Estimated by a model fitted to DFT

{"formula": "ferroelectric orthorhombic HfO2", "case": "Ag_Hf–Ag_Hf center", "xc": "ML-predicted DFT-HSE06", "remark": "shallow levels aren't counted", "double acceptor level (-/2-) above E_v [eV]": 1.05}
{"formula": "beta-Ga2O3", "case": "Nb_Ga–Ga_i center", "xc": "ML-DFT-HSE06", "remark": "shallow levels aren't counted", "transition level (5+/3+) above E_v [eV]": 2.02}
{"formula": "wurtzite AlN", "case": "Li_Al–V_Al center", "xc": "ML-estimated DFT-HSE06", "binding energy (neutral defects, isolated defects minus complex) [eV]": 1.26}
{"formula": "α-quartz SiO2", "case": "As_O–Ge_Si center", "xc": "surrogate DFT-HSE06", "remark": "shallow levels aren't counted", "donor level (+/0) above E_v [eV]": 2.7}
{"formula": "anatase TiO2", "sg": "I41/amd", "case": "Nb on Ti's site next to Se on O's site", "xc": "ML-DFT-HSE06", "binding energy (neutral defects, isolated defects minus complex) [eV]": -0.11}
{"formula": "tetragonal SrTiO3", "sg": "I4/mcm", "case": "N on O's site next to Ni on Sr's site", "xc": "ML-predicted DFT-HSE06", "binding energy ((N_O–Ni_Sr)^2- from N_O^- + Ni_Sr^-, isolated defects minus complex) [eV]": 0.15}
{"formula": "wurtzite ZnO", "case": "B on Zn's site next to Sn on Zn's site", "xc": "surrogate DFT-HSE06", "binding energy (Fermi energy at the conduction band edge, isolated defects minus complex) [eV]": 0.43}
{"formula": "c-Si", "case": "Co_i–Li_i center", "xc": "surrogate DFT-HSE06", "binding energy ((Co_i–Li_i)^2+ from Co_i^+ + Li_i^+, isolated defects minus complex) [eV]": -0.28}
{"formula": "wurtzite GaN", "case": "Fe_Ga–Na_i center", "xc": "ML-predicted DFT-HSE06", "binding energy ((Fe_Ga–Na_i)^+ from Fe_Ga^0 + Na_i^+, isolated defects minus complex) [eV]": 0.07}
{"formula": "hexagonal WS2", "sg": "P6_3/mmc, no. 194", "case": "chlorine hopping between interstitial positions, bulk 2H, -1 charge state", "xc": "surrogate DFT-HSE06", "migration barrier [eV]": 0.79}
{"formula": "zinc-blende CdTe", "sg": "F-43m", "case": "Ge on Cd's site next to interstitial H", "xc": "estimated DFT-HSE06", "remark": "shallow levels aren't counted", "transition level (3+/+) above E_v [eV]": 0.23}
{"formula": "c-BN", "case": "Sr_B–Y_B center", "xc": "ML-predicted DFT-HSE06", "binding energy ((Sr_B–Y_B)^2+ from Sr_B^+ + Y_B^+, isolated defects minus complex) [eV]": 1.2}
{"formula": "monoclinic InGaZnO4", "sg": "P2/m, no. 10", "case": "Be_Ga–O_i center, an ordered alloy", "xc": "ML-estimated DFT-HSE06", "binding energy (Fermi energy at the valence band edge, isolated defects minus complex) [eV]": 1.03}
{"formula": "BeO", "sg": "P63mc", "case": "Cl migration by the vacancy mechanism, wurtzite, on O's site, paired with a vacancy of O, charge +1", "xc": "ML-estimated DFT-r2SCAN", "migration barrier [eV]": 4.88}
{"formula": "monoclinic ZrO2", "sg": "P2_1/c, no. 14", "case": "F_O–Ni_i center", "xc": "surrogate DFT-HSE06", "binding energy (Fermi energy at the conduction band edge, isolated defects minus complex) [eV]": 0.58}
{"formula": "cubic diamond (C)", "case": "Se_C–Sn_C center", "xc": "ML-estimated DFT-HSE06", "binding energy (neutral defects, isolated defects minus complex) [eV]": -0.98}
{"formula": "sapphire (Al2O3)", "case": "Hf_Al–K_Al center", "xc": "ML-DFT-HSE06", "binding energy (neutral defects, isolated defects minus complex) [eV]": 6.15}
{"formula": "zincblende ZnSe", "case": "Br_Se–V_Zn center", "xc": "ML-estimated DFT-HSE06", "remark": "shallow levels aren't counted", "donor level (+/0) above E_v [eV]": 0.32}
{"formula": "zincblende Si0.5Ge0.5", "sg": "F-43m, no. 216", "case": "Sn_Ge–O_i center, an ordered alloy", "xc": "ML-estimated DFT-HSE06", "binding energy ((Sn_Ge–O_i)^0 from Sn_Ge^0 + O_i^0, isolated defects minus complex) [eV]": 0.02}
{"formula": "beta-Si3N4", "sg": "P6_3/m, no. 176", "case": "Se_N–Y_Si center", "xc": "ML-DFT-HSE06", "binding energy (Fermi energy at the conduction band edge, isolated defects minus complex) [eV]": -0.21}
{"formula": "cubic CoSi2", "sg": "Fm-3m, no. 225", "case": "diffusion of the Bi_Co-V_Co complex, fluorite-type", "xc": "surrogate DFT-r2SCAN", "migration barrier [eV]": 3.02}
{"formula": "3C-SiC", "sg": "F-43m, no. 216", "case": "Be_Si–Sb_Si center", "xc": "ML-DFT-HSE06", "binding energy ((Be_Si–Sb_Si)^+ from Be_Si^0 + Sb_Si^+, isolated defects minus complex) [eV]": 0.18}
{"formula": "monoclinic ordered Hf0.5Zr0.5O2", "sg": "Pc, no. 7", "case": "Al_Hf–Cr_i center, an ordered alloy", "xc": "ML-estimated DFT-HSE06", "binding energy (neutral defects, isolated defects minus complex) [eV]": 3.72}
{"formula": "hexagonal La2O3", "sg": "P-3m1", "case": "C on O's site next to Re on La's site", "xc": "ML-DFT-HSE06", "binding energy ((C_O–Re_La)^- from C_O^2- + Re_La^+, isolated defects minus complex) [eV]": 2.1}